Properties predicted by machine learning for known or invented materials (not simulated directly):

| Compound | Method | Free energy change per solute atom on segregation from the bulk to grain boundaries [eV] |
|---|---|---|
| Pd solute in Co at 550 K | ML-r2SCAN | -0.31 |
| Zn solute in Pd at 750 K | ML-r2SCAN | -0.11 |
| Ca solute in Al at 500 K | ML-r2SCAN | -1.11 |
| H solute in Ru at 600 K | ML-r2SCAN | -0.50 |
| Na solute in Al at 550 K | ML-r2SCAN | -0.81 |
| Si solute in Ni at 850 K | ML-r2SCAN | -0.39 |
| Si in hcp Co at 750 K | ML-r2SCAN | -0.25 |
| La in Ti at 750 K | ML-r2SCAN | -0.42 |
| Sr solute in Pd at 800 K | ML-r2SCAN | -1.01 |
| Br in Ru at 900 K | ML-r2SCAN | -1.53 |
| Hg solute in Ag at 550 K | ML-r2SCAN | -0.14 |
| Bi solute in Cu at 850 K | ML-r2SCAN | -1.01 |
| Fe-doped hcp-Co at 550 K | ML-r2SCAN | -0.13 |
| Bi solute in Ta at 650 K | ML-r2SCAN | -0.73 |
| Hf solute in Co at 900 K | ML-r2SCAN | -0.75 |
| Mn solute in Al at 650 K | ML-r2SCAN | -0.09 |